According to ML-r²SCAN+rVV10, the Nb2PdSe6 homobilayer (remark: this method failed a lab check) has a work of separation of 0.355 J/m².
According to ML-r²SCAN+rVV10, the ZnTiBr3 homobilayer (remark: this method failed a lab check) has a work of separation of 0.201 J/m².
According to ML-r²SCAN+rVV10, bilayer NiGe2N2S2 (remark: this method failed a lab check) has a work of separation of 0.289 J/m².
According to ML-r²SCAN+rVV10, bilayer PaTe2Br (remark: this method failed a lab check) has a work of separation of 0.281 J/m².
According to ML-r²SCAN+rVV10, the Fe3S4 homobilayer (remark: this method failed a lab check) has a work of separation of 0.381 J/m².
At the ML-r²SCAN+rVV10 level, the TeS2 homobilayer (remark: this method failed a lab check) shows a work of separation of 0.276 J/m².
At the ML-r²SCAN+rVV10 level, bilayer Pt2SbS2 (remark: this method failed a lab check) shows a work of separation of 0.545 J/m².
According to ML-r²SCAN+rVV10, bilayer CrCo2Te2 (remark: this method failed a lab check) has a work of separation of 0.400 J/m².
According to ML-r²SCAN+rVV10, the InSnS homobilayer (remark: this method failed a lab check) has a work of separation of 0.283 J/m².
According to ML-r²SCAN+rVV10, the HfTeSe homobilayer (remark: this method failed a lab check) has a work of separation of 0.287 J/m².
At the ML-r²SCAN+rVV10 level, the Nb2Te3 homobilayer (remark: this method failed a lab check) shows a work of separation of 0.369 J/m².
According to ML-r²SCAN+rVV10, the Sr2NiO2Br2 homobilayer (remark: this method failed a lab check) has a work of separation of 0.310 J/m².
According to ML-r²SCAN+rVV10, the BaCl2 homobilayer (remark: this method failed a lab check) has a work of separation of 0.287 J/m².
At the ML-r²SCAN+rVV10 level, the (ClO)2SO4 homobilayer (remark: this method failed a lab check) shows a work of separation of 0.168 J/m².
At the ML-r²SCAN+rVV10 level, the NiGe2N2O2 homobilayer (remark: this method failed a lab check) shows a work of separation of 0.386 J/m².
According to ML-r²SCAN+rVV10, the VOCl homobilayer (remark: this method failed a lab check) has a work of separation of 0.238 J/m².